Predictions of a model fitted to DFT for real and hypothetical materials (not calculations).

Within ML-DFT-r2SCAN, amorphous Ti0.66Ta0.17Al0.1Nb0.07O2.07 (remark: a learned potential made the glass) is found to have a static relative permittivity εr of 25.0.

Within ML-r²SCAN+rVV10, Y6SnSe10 (space group R-3m, #166) (remark: without LO-TO splitting) is found to have a highest optical phonon frequency at Γ of 220 1/cm.

a-SiO2/(Pa,Yb)Ox/a-HfO2 (Pa:Yb = 75:25 in the interlayer) was studied in ML-DFT-r2SCAN (remark: a learned potential made the glass; this method failed a lab check; the HfO2 is largely crystalline), where its Vt shift equals -0.133 V.

Within ML-r²SCAN+rVV10, orthorhombic Ag2GeS3 (100) with a rhombohedral RbErO2 (0001) overlayer (remark: this method failed a lab check) is found to have an ideal work of separation (W_sep) of 0.33 J/m^2.

Within ML-rev-vdW-DF2, Ir2Te3 (space group P-4m2, #115) is found to have a predicted electronic band gap of 0.00 eV.

Within ML-DFT-r2SCAN, amorphous Ta71Zr29 (remark: a learned potential made the glass; the modulus is about 15% above a fully relaxed glass's) is found to have a modulus of elasticity of 103 GPa.

NaZn2InTe4 (space group I-42m, #121) was studied in ML-HSEsol, where its static k value equals 9.6.

Within ML-DFT-r2SCAN, an Y3Si5 contact on AlP (110) is found to have an interface energy of 0.24 J/m^2.

Within ML-DFT (LDA), LiPtAs (space group P63/mmc, #194) is found to have a predicted electronic band gap of 0.00 eV.

Within ML-r²SCAN+rVV10, bilayer LiB(OH)4 (remark: this method failed a lab check) is found to have a work of adhesion (Wad) of 0.574 J/m^2.

A La self-interstitial (La_i) in lanthana (space group Ia-3, #206) (at the allowed chemical potentials that minimize its formation energy) was studied in ML-r²SCAN with HSE06 band edges (remark: further charges may be stable), where its defect formation energy at mid-gap equals -0.88 eV.

a Mo2N contact on CdSe (10-10) was studied in ML-DFT-r2SCAN, where its interface energy equals 1.07 J/m^2.

Within ML-DFT-PBEsol, MnAl6Fe12Hg (space group P-3m1, #164) is found to have a modulus of rigidity of 81 GPa.

A (01-12) slab of HgMg3S4 (space group P-3m1, #164) was studied in ML-DFT-r2SCAN, where its ionization potential (IP) equals 5.81 eV.

Within ML-r²SCAN+rVV10, the (110) surface of BeSiAs2 (space group Pna21) is found to have a surface formation energy of 1.05 J/m^2.

Within ML-DFT-r2SCAN, a (110) slab of Ca4SeS3 (space group Pm-3m, #221) is found to have a surface formation energy of 0.77 J/m^2.

Within ML-r²SCAN, quasi-harmonic to first order, CsZn4SbTe3O16 (space group R3m, #160) is found to have an average linear CTE at 300 K (r2SCAN) of 6.6 ppm/K.

amorphous Al0.66Y0.29Si0.05O1.52 was studied in an ML model of a learned potential, where its density (d) equals 3.65 g/cc.

Within ML-DFT-r2SCAN, a neutral vacancy on the Si sublattice (V_Si) in dicalcium magnesium disilicate (space group P-421m, #113) (at the Si-rich extreme) is found to have a formation energy E_f of 12.40 eV.

amorphous Zn0.73Hf0.23K0.04O1.21 was studied in ML-DFT-r2SCAN (remark: a learned potential made the glass), where its static relative permittivity εr equals 14.4.

A (112) slab of MgRh2P2 (space group I4/mmm, #139) was studied in ML-DFT-PBEsol, where its surface formation energy equals 0.87 J/m^2.

Within ML-DFT-r2SCAN, K2Be21Tl2Cr12Cu3 (space group P-3m1) is found to have a modulus of rigidity of 40.6 GPa.

Within ML-r²SCAN with HSE06 band edges, Si on Ga's site in RbGaSiO4 (space group Pna21) (in the growth that favours it most) (remark: further charges may be stable) is found to have a defect formation energy at mid-gap of -0.78 eV.

Within ML-DFT-HSE06, Sc2ZnAl3Ge4 (space group Pm, #6) is found to have a predicted electronic band gap of 0.00 eV.

N on the O site (N_O) in silver orthosilicate (space group P42/n, #86) was studied in ML-DD-RSH-CAM (remark: further charges may be stable), where its acceptor ionization energy (0/-) equals 1.64 eV.

TiHf2N3 (space group Immm, #71) was studied in ML-r²SCAN, quasi-harmonic to first order, where its average linear CTE at 300 K (r2SCAN) equals 6.8 ppm/K.

Within ML-DFT-HSE06, Na2TlPaTe4 (space group P2/m, #10) is found to have a predicted electronic band gap of 0.85 eV.

Within ML-HSE06 with spin–orbit coupling, the junction between Al0.5625Ga0.4375As0.9375Sb0.0625 and InxAl1−xAs (x = 0.625), strained to GaAs (001) (remark: this method failed a lab check) is found to have a valence band discontinuity ΔEv (positive if higher in the first layer) of -0.19 eV.

the VTe2–monolayer ZrNCl interface was studied in ML-r²SCAN+rVV10, where its work of separation without relaxation equals 0.24 J/m^2.

Within ML-r²SCAN+rVV10, Tl(0001) on LaOBr(001) (matlockite structure) (remark: this method failed a lab check) is found to have a separation work of 0.26 J/m^2.

Within ML-DFT-r2SCAN, Ra3InN3 (space group P63/m) is found to have a predicted electronic band gap of 0.26 eV.

Ca4In3Ga3Ag3Ir (space group Pmm2, #25) was studied in ML-DFT-r2SCAN, where its predicted electronic band gap equals 0.00 eV.